ML-r2SCAN+rVV10 gives Pnma TiSi(001) on Fm-3m K2Pt(110) (remark: this method failed a lab check) an interface separation energy of 1.55 J/m2. ML-r2SCAN+rVV10 predicts that a Ga2O3(0001) [R-3c]/RbPrSe2(0001) [R-3m] junction, fit 3 (remark: this method failed a lab check) has an interface separation energy of 0.59 J/m2. ML-r2SCAN+rVV10 predicts that a BAs(110) [F-43m]/AlN(10-10) [P63mc] junction (remark: this method failed a lab check) has an interface separation energy of 1.67 J/m2. ML-r2SCAN+rVV10 gives a LaNbO4(010) [C2/c]/CaAg(010) [Cmcm] junction (remark: this method failed a lab check) an interface separation energy of 1.06 J/m2. ML-r2SCAN+rVV10 predicts that a Sn(101) [I41/amd]/CdSe(0001)A [P63mc] junction (remark: this method failed a lab check) has an interface separation energy of 0.65 J/m2. ML-r2SCAN+rVV10 gives a Ta2GaC(0001) [P63/mmc]/ThO2(111) [Fm-3m] junction (remark: this method failed a lab check) an interface separation energy of 1.68 J/m2. ML-r2SCAN+rVV10 predicts that a LaMg2(111) [Fd-3m]/Si3Ge(210) [P-4m2] [diamond structure (310)] junction (remark: this method failed a lab check) has an interface separation energy of 2.52 J/m2. ML-r2SCAN+rVV10 gives a Co2Si(100) [Pnma]/CaPdF6(01-12) [R-3] junction (remark: this method failed a lab check) an interface separation energy of 2.83 J/m2. ML-r2SCAN+rVV10 predicts that a ThP(100) [Fm-3m]/6H SiC(10-10) junction (remark: this method failed a lab check) has an interface separation energy of 2.91 J/m2. ML-r2SCAN+rVV10 gives a TaC(100) [Fm-3m]/Rh(111) [Fm-3m] junction (remark: this method failed a lab check) an interface separation energy of 3.62 J/m2. ML-r2SCAN+rVV10 gives a Ga2O3(100) [C2/m]/BeO(10-10) [P63mc] junction (remark: this method failed a lab check) an interface separation energy of 1.00 J/m2. ML-r2SCAN+rVV10 gives Imm2 Cu2GeTe3(010) on Fm-3m CeO2(111) (remark: this method failed a lab check) an interface separation energy of 0.50 J/m2. ML-r2SCAN+rVV10 predicts that a K(100) [Im-3m]/CdS(10-10) [P63mc] junction (remark: this method failed a lab check) has an interface separation energy of 0.85 J/m2. ML-r2SCAN+rVV10 gives a ZnSe(110) [F-43m]/NbO2(100) [I41/a] junction (remark: this method failed a lab check) an interface separation energy of 0.54 J/m2. ML-r2SCAN+rVV10 gives a ZnAl2O4(110) [Fd-3m]/KO(010) [Cmce] junction, fit 3 (remark: this method failed a lab check) an interface separation energy of 1.03 J/m2. ML-r2SCAN+rVV10 gives a BaSrTi2O6(110) [I4mm] [perovskite (100)]/Bi2MoO6(110) [Pca21] junction (remark: this method failed a lab check) an interface separation energy of 1.15 J/m2. ML-r2SCAN+rVV10 predicts that a Ti2AlC(0001) [P63/mmc]/InTaO4(001) [Cmcm] junction (remark: this method failed a lab check) has an interface separation energy of 3.67 J/m2. ML-r2SCAN+rVV10 predicts that Fm-3m Co2FeAl(110) on P-43m Cu3NbSe4(110) (remark: this method failed a lab check) has an interface separation energy of 1.57 J/m2. ML-r2SCAN+rVV10 gives a VRh3(110) [Pm-3m]/PtSi(011) [Pnma] junction (remark: this method failed a lab check) an interface separation energy of 4.23 J/m2. ML-r2SCAN+rVV10 predicts that a HfTe3(001) [P21/m]/MgGeP2(110) [I-42d] junction (remark: this method failed a lab check) has an interface separation energy of 0.32 J/m2. ML-r2SCAN+rVV10 predicts that F-43m BeS(110) on R-3m AgScO2(01-12) (remark: this method failed a lab check) has an interface separation energy of 0.91 J/m2. ML-r2SCAN+rVV10 predicts that a CoPt(001) [P4/mmm]/MoTe2(0001) [P63/mmc] junction (remark: this method failed a lab check) has an interface separation energy of 1.37 J/m2. ML-r2SCAN+rVV10 gives a Ga2O3(0001) [R-3c]/FeNi3(110) [Pm-3m] junction, fit 3 (remark: this method failed a lab check) an interface separation energy of 2.33 J/m2. ML-r2SCAN+rVV10 predicts that I4/mcm Zr2Ni(211) on R-3m B6O(0001) (remark: this method failed a lab check) has an interface separation energy of 4.57 J/m2.